# Values estimated by a neural network for known or invented materials

When Rb₂Ge₂MgTe₄ in C2/m, #12 is calculated with ML-r2SCAN+rVV10, the effective mass of a hole (m*h) is 0.72 m_e.

We ran ML-r2SCAN+rVV10 on Cr(110) on MoB2(10−14) (rhombohedral MoB2 structure) (remark: this method failed a lab check) and found that its ideal work of separation is 4.17 J m-2.

When fluorine replacing sulfur in TiSi₂AsPS₂ in Pnma, #62 is calculated with ML-HSE06 (remark: further charges may be stable), the (0/1-) acceptor level above the valence band is 0.85 eV.

We ran ML-HSE06+SOC on the Hg₀.₃₁₂₅Mg₀.₆₈₇₅Se/ZnSe₀.₆₂₅Te₀.₃₇₅ heterojunction grown on InP(001) (remark: this method failed a lab check) and found that its valence band offset of Hg₀.₃₁₂₅Mg₀.₆₈₇₅Se with respect to ZnSe₀.₆₂₅Te₀.₃₇₅ is -0.72 eV.